Surrogate-model predictions

crystal; method; remark; separation work [J m-2]
tetragonal MoO₂(101)/rhombohedral AgScO₂(0001) junction; estimated r2SCAN+rVV10; this method failed a lab check: work of separation; 1.21
orthorhombic Ta₅B₆(010)/C15 MgCu₂(100) junction; estimated r2SCAN+rVV10; -; 3.95
CsCl-type YbPd(110)/tetragonal TaP(001) junction; estimated r2SCAN+rVV10; -; 3.12
monoclinic NbSb₂(10-1)/bcc Li(100) junction; estimated r2SCAN+rVV10; -; 1.85
orthorhombic NiSi(001)/orthorhombic FeAl₆(001) junction; estimated r2SCAN+rVV10; -; 3.19
Pm-3m HoRh(111) on Fm-3m NdSe(100); estimated r2SCAN+rVV10; -; 2.11
α-Pt₂Si(101)/cubic Ge(100) junction; estimated r2SCAN+rVV10; this method failed a lab check: work of separation; 2.41
I4/mmm Pt2Si(101) on P41212 TeO2(100); estimated r2SCAN+rVV10; this method failed a lab check: work of separation; 0.58
cubic Nb₃Pt(111)/monazite NdPO₄(001) junction; estimated r2SCAN+rVV10; this method failed a lab check: work of separation; 1.87
cubic SrTl(110)/hexagonal YB₂(11-20) junction; estimated r2SCAN+rVV10; -; 2.1
B2 VTc(100)/monoclinic BaBiO₃(111) junction; estimated r2SCAN+rVV10; this method failed a lab check: work of separation; 4.05
orthorhombic Si₂N₂O(110)/orthorhombic NaAlF₄(010) junction; estimated r2SCAN+rVV10; -; 0.91